Surrogate-model predictions

When Ti$_{2}$GaC(10$\bar{1}$0)/AgScO$_{2}$(01$\bar{1}$2) is calculated with ML-r²SCAN+rVV10 (remark: this method failed a lab check: work of separation), the interface separation energy is 1.8 J/m2. When P63/mmc Nb2AlC(0001) on R-3m Bi4Se3(0001) is calculated with ML-r²SCAN+rVV10, the interface separation energy is 2.92 J/m2. When Cu$_{2}$CdSiTe$_{4}$(001)/SrMg$_{2}$As$_{2}$(10$\bar{1}$1) is calculated with ML-r²SCAN+rVV10, the interface separation energy is 0.62 J/m2. When V$_{2}$AlC(0001)/K$_{3}$OI(110) is calculated with ML-r²SCAN+rVV10 (remark: this method failed a lab check: work of separation), the interface separation energy is 0.51 J/m2. We ran ML-r²SCAN+rVV10 on Mo(100)/Ba$_{2}$PdF$_{6}$(100) (remark: this method failed a lab check: work of separation) and found that its interface separation energy is 1.48 J/m2. When SrTl(110)/Ag(100) is calculated with ML-r²SCAN+rVV10, the interface separation energy is 1.71 J/m2. When Hf$_{3}$Te$_{2}$(001)/PtS(110) is calculated with ML-r²SCAN+rVV10 (remark: this method failed a lab check: work of separation), the interface separation energy is 0.64 J/m2. We ran ML-r²SCAN+rVV10 on Ti$_{3}$AlC(111)/Na$_{3}$As(10$\bar{1}$0) (remark: this method failed a lab check: work of separation) and found that its interface separation energy is 1.27 J/m2. We ran ML-r²SCAN+rVV10 on Fm-3m ThP(100) on P6/mmm LaZn5(10-10) and found that its interface separation energy is 1.87 J/m2. We ran ML-r²SCAN+rVV10 on Ti$_{5}$Si$_{3}$(10$\bar{1}$0)/Ba$_{4}$As$_{2}$O(001) (remark: this method failed a lab check: work of separation) and found that its interface separation energy is 1.47 J/m2. We ran ML-r²SCAN+rVV10 on Pm-3m LuMg(100) on I-4 ZnGa2Se4(100) (remark: this method failed a lab check: work of separation) and found that its interface separation energy is 2.47 J/m2. When Cu(100)/Ge$_{2}$Sb$_{2}$Te$_{5}$(0001) is calculated with ML-r²SCAN+rVV10 (remark: this method failed a lab check: work of separation), the interface separation energy is 1.18 J/m2. When Ni(111)/ZnSe$_{2}$(100) is calculated with ML-r²SCAN+rVV10 (remark: this method failed a lab check: work of separation), the interface separation energy is 2.04 J/m2. When FePt(101)/Mg$_{3}$Sb$_{2}$(01$\bar{1}$1) is calculated with ML-r²SCAN+rVV10 (remark: this method failed a lab check: work of separation), the interface separation energy is 1.74 J/m2. When P63/mmc PtSn(10-11) on P-3m1 La2O3(01-11) is calculated with ML-r²SCAN+rVV10 (remark: this method failed a lab check: work of separation), the interface separation energy is 1.11 J/m2. When MoB$_{2}$(10$\bar{1}$4)/Li$_{2}$Te(111) is calculated with ML-r²SCAN+rVV10 (remark: this method failed a lab check: work of separation), the interface separation energy is 0.91 J/m2. When Y$_{3}$Ge$_{5}$(011)/TiRe(100) is calculated with ML-r²SCAN+rVV10, the interface separation energy is 4.29 J/m2. When MgGeAs$_{2}$(100)/K$_{3}$Bi(0001) is calculated with ML-r²SCAN+rVV10, the interface separation energy is 0.98 J/m2. We ran ML-r²SCAN+rVV10 on CuInS$_{2}$(101)/RbLaO$_{2}$(0001) and found that its interface separation energy is 0.34 J/m2. When ErAs(100)/Ti(10$\bar{1}$0) is calculated with ML-r²SCAN+rVV10, the interface separation energy is 2.5 J/m2. We ran ML-r²SCAN+rVV10 on Ta(100)/Nb$_{2}$Se(100) and found that its interface separation energy is 3.12 J/m2. We ran ML-r²SCAN+rVV10 on Fd-3m YPt2(110) on P21/c MoO2(10-1) and found that its interface separation energy is 2.79 J/m2. When YPt$_{3}$(100)/GaAs(110) is calculated with ML-r²SCAN+rVV10 (remark: this method failed a lab check: work of separation), the interface separation energy is 3 J/m2. We ran ML-r²SCAN+rVV10 on Ir(111) in contact with BeAl$_{2}$O$_{4}$(101) (olivine type) (remark: this method failed a lab check: a work of adhesion's change between two substrates) and found that its work of interfacial separation per unit area is 1.27 J/m2.